Output of a DFT surrogate for real and hypothetical materials (not simulated directly).

N3 Sb1 Sr2 [C2/m, no. 12], temperature: 300 by ML-DFT-r2SCAN -> mean lattice thermal conductivity with one isotope of each element at 300 K by the Boltzmann equation in r2SCAN 3.1 W/(m K)